These calculated values have been blurred a little, so none is exact

Compound; Symmetry; System; Theory; Remark; Result
sapphire (Al2O3); -; C atom occupying an O site next to a Ti atom occupying an Al site; approximate HSE06; "C_O–Ti_Al(+5) may not be converged; C_O–Ti_Al(+4) may not be converged"; ε(+5/+4) above the valence band maximum 1.13 eV
diamond; -; N-on-C substitution and the S-on-C substitution side by side; approximate HSE06; N_C–S_C(-1) has rearranged away from the named sites; +1/-1 level relative to the VBM 3.78 eV
SiO2; P3221; C migration by the vacancy mechanism, α-quartz, on O's site, paired with a vacancy of O, charge 0, unpaired electrons: 2; approximate HSE06; The r2SCAN search in the smaller supercell gave a path whose top lies 0.2 eV above this path's highest saddle in that same cell; migration barrier (in all three dimensions) 4.2 eV
In0.5Ga0.5As, with In and Ga in alternate (001) planes (the real alloy is mostly random); -; vacant In site with Si on the Ga sublattice as its nearest neighbour; approximate HSE06; "Si_Ga–v_In(-1) can rearrange into a lower defect; Si_Ga–v_In can rearrange into a lower defect; v_In can rearrange into a lower defect"; binding energy (positive if they attract) (Si_Ga(+1) + v_In(-2) → Si_Ga–v_In(-1)) 0.41 eV
β-Ga2O3; -; Ca on Ga's site next to Mg on Ga's site; approximate HSE06; the host may rearrange around Ca_Ga–Mg_Ga(+1); pair binding energy at total charge +1 0.05 eV
cubic BN; -; V_B vacancy paired with a H atom at an interstitial site; approximate HSE06; -; binding energy (positive if they attract) (between neutral defects) 6.71 eV
silicon; -; nearest-neighbor pair of gallium in place of one silicon atom and an Au_Si substitution; approximate HSE06; -; binding energy (positive if they attract) (Au_Si(+1) + Ga_Si(-1) + h⁺ → Au_Si–Ga_Si(+1)) 1.56 eV
2H-WS2; P63/mmc; C at a S site next to Ta replacing a W atom; approximate HSE06; -; thermodynamic charge transition level (-1/-2) from the valence band 0.93 eV
wurtzite AlN; -; Au interstitial carrying total charge +1; approximate HSE06; -; migration barrier (within the (0 0 1) plane) 1.2 eV
SiC; F-43m; interstitial Cr atoms in the +1 charge state, 3C, unpaired electrons: 5; approximate r2SCAN; -; migration barrier (in all three dimensions) 2.91 eV
Ge; Fd-3m; Mo on interstitial sites [+1], diamond-cubic, unpaired electrons: 1; approximate r2SCAN; "The search reached its limit of time before it had tried every likely hop, so a lower path is likelier than usual; The program warned of excitonic_instability at the lowest form or on the highest hop, so an electronic state may not be the lowest; If the spin changes on the way, to 3 unpaired electrons, the barrier in r2SCAN could be as low as 0.68 eV; If the spin changes on the way, to 5 unpaired electrons, the barrier in r2SCAN in the smaller cell could be as low as 0.83 eV"; migration barrier (in all three dimensions) 1.29 eV
HfZrO4; Pc; La_Hf-Sr_Hf pair, an ordered alloy; approximate HSE06; -; reaction energy gain for La_Hf(0) + Sr_Hf(0) → La_Hf–Sr_Hf(0) -0.39 eV
monoclinic HfO2; P21/c; In_Hf-Mg_Hf pair; approximate HSE06; -; binding energy for In_Hf(-1) + Mg_Hf(-2) → In_Hf–Mg_Hf(-3) -0.2 eV
Si2N2O; Cmc21; H migration by the interstitial mechanism, orthorhombic, charge -1; approximate r2SCAN; -; migration barrier (along [0 1 0]) 0.74 eV
monoclinic ZrO2; -; La on Zr's site next to Y on Zr's site; approximate HSE06; -; energy gain upon La_Zr(0) + Y_Zr(0) → La_Zr–Y_Zr(0) 1.04 eV
hafnon (HfSiO4); -; complex of the oxygen vacancy and a vacant oxygen site; approximate HSE06; -; ε(+4/+2) referenced to the valence band edge 3.53 eV
MgO; -; K interstitial in the +1 charge state, rock-salt; approximate r2SCAN; The lowest form's or the saddle's largest moves, in the smaller cell and then in HSE06, add up to over 0.8 Å, so HSE06's value is less sure; hopping barrier for long-range diffusion (in all three dimensions) 1.25 eV
wurtzite GaN; P63mc; nearest-neighbor pair of interstitial H and a Mn_Ga substitution; approximate HSE06; -; association energy for Mn_Ga(0) + H_i(+1) → Mn_Ga–H_i(+1) 0.54 eV
crystalline InGaZnO4, with Ga and Zn ordered in rows; -; lithium substituting for zinc beside fluorine at an oxygen site; approximate HSE06; -; E_B (neutral) 2.86 eV
beta-Si3N4; P63/m; O on N's site next to interstitial O; approximate HSE06; "the host may rearrange around O_N(-3); some electrons of O_N(-3) may be the host's own; the host may rearrange around O_i(-2)"; binding energy (Fermi level at the conduction band's bottom) -1.05 eV
GaP; F-43m; B on Ga moving with a neighbouring V_Ga carrying total charge -3, zinc-blende; approximate HSE06; The lowest form's or the saddle's largest moves, in the smaller cell and then in HSE06, add up to over 0.8 Å, so HSE06's value is less sure; migration enthalpy (in all three dimensions) 2.83 eV
tetragonal GeO2; -; vacant Ge site beside a Sb atom occupying a Ge site; approximate HSE06; the host may rearrange around Sb_Ge–v_Ge(0); ε(0/-2) above the valence band maximum 0.8 eV
zinc-blende InP; -; N on P's site next to O on P's site; approximate HSE06; -; CBM-referenced depth of ε(0/-1) 0.16 eV
molybdenite (MoS2); P63/mmc; single F atom replacing S paired with F occupying one S site at nearest-neighbour distance; approximate HSE06; -; ε(+1/0) above the valence band maximum 0.67 eV